# Predictions of a model fitted to DFT for possibly hypothetical materials (not calculations)

Calculations on a V₂AlC/Ge (001) stack with ML-r²SCAN with HSE06 band edges (remark: this method failed a lab check) yield a p-type barrier height of 0.1 eV. With ML-r2SCAN, we obtain for CuGaHfSc in F-43m a reflectance at 450 nm of 44 %.